Machine-learning estimates, not calculations

LuRh2(100)/SrMnO3(100) interface; ML-predicted r2SCAN+rVV10 (remark: this method failed a lab check: work of separation); ideal work of separation 3.7 J/m2